Approximate values: calculated results with some random noise added.

At the approximate r²SCAN+rVV10 with HSE06 band edges level, the hole barrier from In4Se3 into Mg2NF for tetragonal Mg2NF(001) with an orthorhombic In4Se3(010) overlayer is 2.12 eV.
[approximate DFT (r2SCAN)] The energy required to form a vacancy for migration of the Pt_Nb–V_Nb pair in bcc Nb (Im-3m, No. 229) is about 2.94 eV.
With the approximate hybrid DFT (HSE06) functional, the (−1/−3) transition level above the valence band for a complex of substitutional gallium on the hafnium site and substitutional strontium on the hafnium site (Ga_Hf–Sr_Hf) in ZrHfO4 (Pc, No. 7, compositionally ordered alloy) (remark: the host may rearrange around Ga_Hf–Sr_Hf(-1)) works out to 2.3 eV.
Approximate r²SCAN+rVV10 puts the work per unit area to separate the interface into two free surfaces for Pm-3m YZn(111) on P63/mmc WSe2(0001) (remark: this method failed a lab check: work of separation) at about 0.9 J m-2.
The value we adopt for the approximate hybrid DFT (HSE06) binding energy of the complex (Au_Si⁰ + Ge_Si⁰ ⇌ (Au_Si-Ge_Si)⁰, isolated defects minus complex) of Au on Si's site next to Ge on Si's site in diamond cubic Si (Fd-3m) is about -0.32 eV.
Approximate hybrid DFT (HSE06) energy of the highest-lying transition state in which the impurity atom moves for migration of the Si_Ga–V_Ga pair in β-Ga2O3 (C2/m, No. 12, -2 charge state) (remark: r2SCAN's barrier changed by +0.40 eV from the smaller supercell to the larger, so it may not be converged in the cell's size): 2.65 eV.
